Ho2Zr2IrPt3Rh4 (space group Immm); ML-r2SCAN; average imaginary part of the interband relative permittivity (800–2500 nm) 39.0
Zr-Ga-Ag-Pd compound ZrGa3Ag2Pd9 (space group P-3m1); ML-r2SCAN; cohesive energy per atom 4.29 eV per atom